Estimates, from a fitted model

For each compound: ML-estimated thermal conductivity [W/(m K)]; ML-estimated melting point [K]; ML-estimated modulus of compression [GPa]; ML-estimated formation enthalpy [eV/atom]; ML-estimated linear thermal expansion coefficient [10⁻⁶ K⁻¹]
Ca$_2$RbReO$_6$, 1.97 1611 75 -2.49 14.6
Sc$_{0.39}$Ti$_{0.61}$CoSb, 8.7 1659 120 -0.73 10.1
Ag$_3$MnAs$_7$ (space group P2$_1$/m), 2.10 923 67 -0.07 15.9
AgSe$_2$, 5.9 802 56 -0.08 15.4
Sc$_{0.44}$Yb$_{1.56}$Si$_2$O$_7$, 3.88 2128 160 -3.50 4.5
LiY$_{0.2}$Lu$_{0.8}$F$_4$, 3.81 1128 90 -4.03 14.1
Sm$_3$Fe$_5$O$_{12}$, 4.81 1825 160 -2.56 8.2
MgLi$_2$S$_2$, 5.5 1498 49 -1.59 19.4
AsSeY, 2.19 1860 80 -1.58 13.2
Na$_{0.04}$K$_{1.96}$AgP, 1.15 911 23 -0.40 35.9
Mn4GeS3, 3.23 1341 61 -0.70 16.0
ZrAg$_2$PbS$_4$, 0.52 1244 55 -0.82 14.7
SmVBi (space group F-43m), 3.15 1681 68 -0.57 11.3
PrBa$_3$(IrO$_3$)$_4$, 1.80 1696 150 -1.98 9.6
I$_2$O$_7$, 5.6 465 28 -0.14 28.8
Cr0.7V0.3FeO4, 4.28 1351 90 -1.85 9.2
NiSbTe (space group F-43m), 25.4 1142 90 -0.28 12.6
Hf$_4$SiSe$_4$, 4.44 2019 90 -1.27 10.1
TlLi$_9$S$_5$, 2.40 1236 37 -1.36 24.7
Li$_{0.31}$Ni$_{0.69}$O, 7.9 1593 140 -1.43 14.3
TlCr$_2$AgSe$_4$, 0.80 1252 60 -0.57 11.4
K$_2$Cu$_3$GeF$_{12}$ (space group R-3), 1.58 915 37 -2.41 18.7
MgAsSe$_3$, 1.87 902 32 -0.63 13.7
Sm$_2$Zr$_{1.7}$Ti$_{0.3}$O$_7$, 1.57 2341 170 -3.77 9.0
Al$_{0.97}$In$_{0.03}$P, 31.5 2215 90 -0.79 3.5
Ti$_{0.98}$Mo$_{0.02}$B$_{1.97}$, 103 3454 250 -1.09 6.8
ErNaTe$_2$ (space group P-42$_1$m), 1.58 1542 32 -1.45 18.4
Mg2Ge0.81Si0.19, 3.91 1342 54 -0.34 14.4
MgSiN$_2$Yb$_{0.019}$Sm$_{0.001}$O$_{0.03}$ (space group Pna2$_1$), 19.0 2159 180 -1.42 4.1
Ca$_5$H$_4$F$_{14}$, 2.26 864 53 -3.36 20.1
LiMgPd, 84 988 57 -0.48 23.1
AgBa2Cu2Ge3Tb, 11.3 1298 57 -0.55 15.5